# Machine-learning estimates for possibly hypothetical materials (not simulated directly)

[ML-r2SCAN+rVV10 with HSE06 band edges] ScOCl [Pmmn], Cu on Sc's site (remark: further charges may be stable): transition level above valence band (0/-1) = 2.18 eV
[ML-r2SCAN, quasi-harmonic to first order] Sn5C [Pmma]: mean linear thermal expansion at 300 K by r2SCAN = 8.3 10⁻⁶/K